ML estimates for known or invented materials

crystal & symmetry & theory & result \\
\hline
SrY$_2$O$_4$ & P2$_1$/c, No. 14 & ML-r²SCAN+SOC & SOC-induced spin-splitting parameter α (conduction band) 0.000 eV Å \\
MgCdS$_2$ & Cm, No. 8 & ML-r²SCAN+rVV10 and r²SCAN & longitudinal d$_{max}$ 7 pC/N \\
Mg$_2$Sb$_2$H$_{14}$C$_{11}$O$_{12}$ & P-1, No. 2 & ML-r²SCAN+rVV10 shifted to the HSE06 gap & long-wavelength refractive index 1.8 \\
Tl$_2$PaPuS$_4$ & P2/m, No. 10 & ML-r2SCAN & predicted SOC-corrected band gap 0.0 eV \\
La6PtBi2 & P-62m & ML-r²SCAN+rVV10 & E-modulus 62 GPa \\
Zr$_3$TeO$_8$ & P2$_1$/c, No. 14 & ML-r²SCAN shifted to the HSE06 gap & energy at which direct absorption first reaches 1 per micrometre 4.4 eV \\
Ni$_5$SnTe & P4/mmm, No. 123 & ML-r2SCAN & density of states at the Fermi level 0.70 per eV per atom \\
Pd$_2$IrTe$_6$ & P-31m, No. 162 & ML-r²SCAN+rVV10 & root-mean-square Fermi velocity 7.4 ×10⁵ m/s \\